Machine-learning estimates for real and hypothetical materials:

ML-r²SCAN+rVV10 with HSE06 band edges gives Pt3Sn(111) on SnO2(101) (rutile structure) an n-type SBH of 0.33 eV.
ML-r2SCAN predicts that the (111) surface of ScCoCuIn (F-43m) has a workfunction of 3.50 eV.
ML-r²SCAN+rVV10 predicts that niobium dissolved at low concentration in rhombohedral Sb (R3̄m) has an E_sol relative to the pure solute element of 1.64 eV.
ML-r2SCAN predicts that tetragonal NaAgAs (P4/m) has an estimated bandgap of 0.00 eV.
ML-r²SCAN+rVV10 with HSE06 band edges gives the orthorhombic CaBr₂(100)/trigonal HfS₂(0001) interface a VBO (CaBr₂ relative to HfS₂) of -1.37 eV.
ML-r2SCAN predicts that cubic VMnSi₂(331) (Fm3̄m) has a workfunction of 4.48 eV.
ML-HSE06 gives non-crystalline Sb₁₁Si₃₁Te₅₈ (remark: a learned potential made the glass) an estimated band gap excluding tail states of 1.71 eV.
ML-r2SCAN predicts that MgSc6Si2Se14 (P3) has a bulk modulus K of 54 GPa.
ML-r2SCAN gives V2Ga5 on AlGaN2(10-10) a specific interfacial energy of 1.78 J m-2.
ML-r²SCAN+rVV10 gives Al₃Sc(111) on X2 oxyorthosilicate-type Y₂SiO₅(001) (remark: this method failed a lab check) a work of interfacial separation per unit area of 1.08 J m-2.
ML-r²SCAN+rVV10 predicts that the Pt(100)/1L SnO junction has an unrelaxed W_sep of 2.82 J m-2.
ML-r2SCAN gives tetragonal NiInGe (I4₁/acd) an E_form of -0.13 eV atom⁻¹.
ML-r2SCAN predicts that tetragonal ZnAl₂S₄ (I4̄) has an ε_inf of 4.70.
ML-r²SCAN+rVV10 with HSE06 band edges predicts that the trigonal SrMg₂Sb₂(101̄1)/tetragonal AgAlSe₂(110) interface has a VBO (SrMg₂Sb₂ relative to AgAlSe₂) of 1.25 eV.
ML-r2SCAN gives hexagonal Pd₁₃Be₃Ge₂(112̄0) (P6̄m2) a workfunction of 4.64 eV.
ML-r2SCAN predicts that cubic Ta₆PtGa (Pm3̄) has an E_form of -0.30 eV atom⁻¹.